Co₄Si₄Pd₃Au [No. 62] / ML-DFT (r2SCAN) / bulk over shear modulus 2.71
CdCa₃O₄ [No. 65] / ML-DFT (r2SCAN) / mean longitudinal polar phonon 64.6 meV
BaAgPuTe3 [R-3c] / ML-r2SCAN+rVV10 shifted to the HSE06 gap / estimated onset above band gap 0.355 eV
Ti2NbB6 [P6/mmm] / ML-DFT (r2SCAN) / interband ε2 (1.25 eV) 21.2
Ga₄Ti₆Sr [No. 187] / ML-DFT (r2SCAN) / mean interband ε2 from 800 to 2500 nm 32.3
PdGd₂P₂ [No. 194] / ML-DFT (r2SCAN) / colour CIELAB (L*) 69.1
Ir₅NiMg₆ [No. 71] / ML-DFT (r2SCAN) / interband ε2 (5 eV) 5.61
Rh₃Sr₂Si [No. 166] / ML-DFT (r2SCAN) / absorption of a small sphere in water (400 to 700 nm) 19.7 μm²/μm³
U₂Ra₃N₆ [No. 139] / ML-DFT (r2SCAN) / cohesive energy 5.17 eV/atom
MgZrGaAl [Pmmm] / ML-DFT (r2SCAN) / plasmonic quality −ε1/ε2 at 633 nm 0.00
CaS3 [P-421m] / ML-r2SCAN+rVV10 / minimum lattice thermal conductivity 0.822 W/(m K)
ZnCa₃O₄ [No. 135] / ML-DFT (r2SCAN) / vibrational free energy (100 K) 52.5 meV/atom
Y2Ge5 [Cmmm] / ML-DFT (r2SCAN) / interband ε2 (2 eV) 20.3
RhV₂Al₂CsO₁₀ [No. 3], at T = 300 K / ML-DFT (r2SCAN) / lattice thermal diffusivity 1.59 mm²/s
La3Pd9Al2 [Immm] / ML-DFT (r2SCAN) / permittivity at 633 nm (ε2) 17.5
C₇H₉Br₂GaN [No. 12] / ML-r2SCAN+SOC / valence spin splitting coefficient α 0.0000 eV Å